# A fitted model's guesses for real and hypothetical materials

| formula | symmetry | system | theory | remark | result |
|---|---|---|---|---|---|
| Sn solute in Pd at 600 K | - | - | ML-r2SCAN | - | GB segregation free energy -0.24 eV |
| Ba<sub>3</sub>OS<sub>2</sub> | P-3m1, No. 164 | - | ML-r2SCAN and r2SCAN+rVV10 | - | ε<sub>s</sub> 23.1 |
| Fm-3m Pt(111) on Fm-3m HfN(100) | - | - | ML-r2SCAN+rVV10 | this method failed a lab check | ideal work of separation 4.30 J m⁻² |
| Ti3YIr2 | P-3m1 | (10-10) surface | ML-r2SCAN | - | surface energy γ 1.73 J m⁻² |
| Ca-Ga-Cu-Au compound CaGa<sub>3</sub>Cu<sub>3</sub>Au<sub>8</sub> | I4mm, No. 107 | - | ML-r2SCAN | - | plasma energy ħω_p 5.30 eV |
| Ga–Si–Te–Se glass (11 at.% Ga, 4 at.% Si, 75 at.% Te and 10 at.% Se) | - | - | an ML model of a learned potential | - | volumetric mass density 5.33 g/cm^3 |
| yttrium bismuth palladium oxide (Y<sub>6</sub>Bi<sub>17</sub>PdO<sub>36</sub>) | P1, No. 1 | bismuth-site vacancy | ML-r2SCAN with HSE06 band edges | further charges may be stable | E(0/-) - E<sub>VBM</sub> 0.87 eV |
| Cs3Ce4Np5S6O36 | P-1 | - | ML-r2SCAN | - | valence-band hole effective mass 48 mₑ |
| Ta | P63/mmc | dilute Sc solute | ML-r2SCAN | - | heat of solution with respect to the pure elemental solute 0.56 eV |
| In<sub>0.125</sub>Ga<sub>0.875</sub>As<sub>0.375</sub>Sb<sub>0.625</sub>/In<sub>x</sub>Al<sub>1−x</sub>As (x = 0.9375), coherently strained to (001)-oriented InP | - | - | ML-HSE06+SOC | this method failed a lab check | ΔE<sub>c</sub> (In<sub>0.9375</sub>Al<sub>0.0625</sub>As relative to In<sub>0.125</sub>Ga<sub>0.875</sub>As<sub>0.375</sub>Sb<sub>0.625</sub>) -0.55 eV |
| Hf<sub>32</sub>Sb<sub>15</sub>N<sub>5</sub> | Fmmm, No. 69 | - | ML-r2SCAN | - | B<sub>0</sub> 134 GPa |
| VMnS<sub>2</sub>O<sub>8</sub> | P-3m1, No. 164 | - | ML-r2SCAN+U | - | m<sub>e</sub>* 3.8 mₑ |
| actinium aluminum telluride (AcAl<sub>3</sub>Te<sub>6</sub>) | P4/ncc, No. 130 | - | ML-r2SCAN+rVV10 | - | m<sub>e</sub>* 0.47 mₑ |
| Co<sub>2</sub>Ca<sub>2</sub>Si<sub>2</sub>N | C2/m, No. 12 | - | ML-r2SCAN | - | plasma energy ħω_p 2.78 eV |
| R-3m CuCrO2(1-102) on P63mc ZnO(10-10) | - | - | ML-r2SCAN+rVV10 with HSE06 band edges | - | ΔE<sub>v</sub> (CuCrO<sub>2</sub> relative to ZnO) 1.18 eV |
| yttrium gallium oxide (Y<sub>4</sub>Ga<sub>2</sub>O<sub>9</sub>) | Pbcn, No. 60 | - | ML-r2SCAN | without LO-TO splitting | ω<sub>max</sub>(Γ) 778 1/cm |
| Co-Al compound Co<sub>5</sub>Al<sub>6</sub> | Immm, No. 71 | (100) face | ML-RPBE | - | DFT-RPBE adsorption energy E<sub>ads</sub> of N -0.66 eV |
| Ca-Pd-Pt compound Ca<sub>3</sub>PdPt | R-3m, No. 166 | - | ML-r2SCAN+rVV10 | - | plasma energy ħω_p 2.99 eV |
| Zr-Zn-Ga compound Zr<sub>3</sub>Zn<sub>2</sub>Ga | Cmmm, No. 65 | - | ML-r2SCAN | - | plasma energy ħω_p 3.30 eV |
| bismuth scandium oxide (BiScO<sub>4</sub>) | Cmmm, No. 65 | hydrogen interstitial defect | ML-r2SCAN with HSE06 band edges | further charges may be stable | E(+/0) - E<sub>VBM</sub> 1.72 eV |
| Li3VFe6PoO16 | P-1 | - | ML-r2SCAN+U | - | B<sub>0</sub> 114 GPa |
| Hf<sub>15</sub>SiO<sub>32</sub> | P-4m2, No. 115 | Si<sub>i</sub> migration, ion charge: 3, path: the easiest | ML-HSE06 on a learned potential's paths | - | migration energy 1.56 eV |
| ZrGe<sub>2</sub>/BAs (001) Schottky junction | - | - | ML-r2SCAN | - | interface energy E<sub>int</sub> 0.54 J m⁻² |
| Y-Ni-Cd compound YNi<sub>4</sub>Cd | F-43m, No. 216 | - | ML-r2SCAN | - | B<sub>0</sub> 146 GPa |